Estimates, from a fitted model

Columns: ML-estimated volume per atom [Å³ per atom]; ML-estimated bulk modulus [gigapascals]; ML-estimated formation enthalpy [eV/atom]
FePt2: 14.27 241 -0.22
SnC16I4Br2N2F22: 17.82 7.4 -1.01
YAl2NiPd4: 15.34 143 -0.85
tetragonal NaAg5Te3 (P42/mnm): 24.4 40.4 -0.28
Nd1.57La0.43Zr2O7: 13.94 165 -3.82
Hf5F12: 13.38 79 -3.26
InC8BrO8: 16.13 14.4 -0.72
hexagonal CsZn9Ni2 (P6/mmm): 16.77 67 -0.17
B0.94Al0.06N: 8.19 220 -1.31
CeGe7Pt3: 18.41 127 -0.57
Gd2Er6Cr3S12Cl9: 22.0 58 -2.08
SnCCl5H2: 21.5 9.8 -0.69
monoclinic LaAgTe2 (P21/c): 29.8 45.5 -1.18
Cr0.99C0.01Al3: 14.53 107 -0.16
Ba3Cr2(SiO4)3: 13.69 109 -3.11
LaSb0.7Y0.3Te: 32.0 57 -1.57